Estimated by a model fitted to DFT

ML-r²SCAN+rVV10 predicts that a trigonal Ta2C(0001)/hexagonal CaAgP(10-10) stack (remark: this method failed a lab check: work of separation) has an interfacial work of separation of 3.4 J/m².
ML-r²SCAN+rVV10 predicts that a rhombohedral Ti5Al2C3(0001)/cubic PtSn2(111) stack has an interfacial work of separation of 2.8 J/m².
ML-r²SCAN+rVV10 predicts that the Pt(111)–Ti-terminated Ti5Si3(0001) interface (remark: this method has passed no lab check, and failed one on pairs that react) has an interfacial work of separation of 5.5 J/m².
ML-r²SCAN+rVV10 gives Fd-3m CoAl2O4(100) on Pnma CaSnO3(010) an interfacial work of separation of 2.7 J/m².
ML-r²SCAN+rVV10 gives AgMg(110) on HfO2(210) (polar orthorhombic hafnia structure) (remark: this method failed a lab check: a work of adhesion's change between two substrates) an interfacial work of separation of 1.3 J/m².
ML-r²SCAN+rVV10 gives a hexagonal K3Sb(0001)/cubic KCl(100) stack an interfacial work of separation of 0.2 J/m².
ML-r²SCAN+rVV10 predicts that C2/m BaBiO3(10-1) on P21/m TiS3(001) has an interfacial work of separation of 0.6 J/m².
ML-r²SCAN+rVV10 predicts that a hexagonal PdTe(10-10)/pyrite-type CuS2(110) stack has an interfacial work of separation of 0.7 J/m².
ML-r²SCAN+rVV10 predicts that a trigonal Pd3P2S8(0001)/cubic GaP(111)A stack has an interfacial work of separation of 0.3 J/m².
ML-r²SCAN+rVV10 predicts that Pna21 ZnCl2(110) on I4/mmm XeF2(101) has an interfacial work of separation of 0.2 J/m².
ML-r²SCAN+rVV10 predicts that Pm-3m YZn(110) on C2/m Ni3Sn4(001) has an interfacial work of separation of 2.4 J/m².
ML-r²SCAN+rVV10 predicts that a monoclinic Nb2Se3(10-1)/trigonal GeO2(01-11) stack (remark: this method failed a lab check: work of separation) has an interfacial work of separation of 0.8 J/m².
ML-r²SCAN+rVV10 gives an olivine-type BeAl2O4(101)/α-Cr2O3(01-12) stack an interfacial work of separation of 2.7 J/m².
ML-r²SCAN+rVV10 predicts that a MAX-phase Zr2InN(0001)/orthorhombic YGe(111) stack has an interfacial work of separation of 2.9 J/m².
ML-r²SCAN+rVV10 predicts that an orthorhombic LaOS(110)/hexagonal InN(10-10) stack has an interfacial work of separation of 1.5 J/m².
ML-r²SCAN+rVV10 predicts that an orthorhombic Ru2Si(010)/orthorhombic Si2N2O(100) stack (remark: this method failed a lab check: work of separation) has an interfacial work of separation of 2.5 J/m².
ML-r²SCAN+rVV10 predicts that a fcc Pt(111)/monoclinic CuAl(001) stack has an interfacial work of separation of 4.2 J/m².
ML-r²SCAN+rVV10 predicts that Fdd2 Y3Ge5(010) on P63/mmc Cr2AlC(0001) has an interfacial work of separation of 3.3 J/m².
ML-r²SCAN+rVV10 predicts that a cubic PdCu3(111)/γ′-Cu3Al(100) stack has an interfacial work of separation of 3.7 J/m².
ML-r²SCAN+rVV10 gives an orthorhombic VB(111)/tetragonal La2O2Te(101) stack (remark: this method failed a lab check: work of separation) an interfacial work of separation of 1 J/m².
ML-r²SCAN+rVV10 predicts that Fd-3m LaRh2(111) on P63/mmc Lu(0001) has an interfacial work of separation of 3 J/m².
ML-r²SCAN+rVV10 gives an orthorhombic Ag2O3(010)/tetragonal HfO2(100) stack an interfacial work of separation of 2.4 J/m².
ML-r²SCAN+rVV10 gives Fm-3m Pb(111) on P63/mmc NiAs(10-11) an interfacial work of separation of 1.7 J/m².
ML-r²SCAN+rVV10 gives an orthorhombic ScSi(010)/rhombohedral CdCN2(01-12) stack (remark: this method failed a lab check: work of separation) an interfacial work of separation of 1.6 J/m².